Approximate values: calculated results with some random noise added.

Entry for the Os(0001)/1L GaSe junction: approximate r2SCAN+rVV10 rigid work of separation = about 1.48 J m⁻².
System: the W(110)/1L arsenene junction (remark: the sheet didn't stay whole); functional: approximate r2SCAN+rVV10; rigid work of separation: 2.80 J m⁻².
This section concerns monolayer arsenene on Mo(110), whose rigid work of separation in approximate r2SCAN+rVV10 is 2.1 J m⁻².
For crystalline IrRu on an a-HfO$_2$ substrate, with 2 O/nm² at the interface (remark: a learned potential made the glass), the unrelaxed work of adhesion expected from approximate DFT-r2SCAN is 1.91 J m⁻².
